Estimates for ideal, clean interfaces

| Compound | Theory | Remark | Work of separation [J/m2] |
|---|---|---|---|
| YAg(110) grown on PtAs₂(100) | ML-r2SCAN+rVV10 | this method failed a lab check: work of separation | 2.63 |
| SrMg₂Bi₂(0001) grown on ZnSe(110) | ML-r2SCAN+rVV10 | - | 0.62 |
| Li(100) grown on MnPt(001) | ML-r2SCAN+rVV10 | - | 2.79 |
| Pt₂Si(100) grown on Ir(111) | ML-r2SCAN+rVV10 | - | 4 |
| body-centered cubic W(100) grown on ZrCoBi(110) | ML-r2SCAN+rVV10 | this method failed a lab check: work of separation | 3.65 |
| Ba₃In₂O₆(001) grown on TbPO₄(110) | ML-r2SCAN+rVV10 | - | 0.75 |
| Pt₂Ge(101̄1) grown on Sn(100) | ML-r2SCAN+rVV10 | - | 2.36 |
| P63/mmc Ru(10-10) on Fm-3m PbSe(100) | ML-r2SCAN+rVV10 | this method failed a lab check: work of separation | 2.21 |